## intermetallic MnNiAl4 (I41/amd, no. 141)
ML-r2SCAN results
elastic constant C44: 87.5 GPa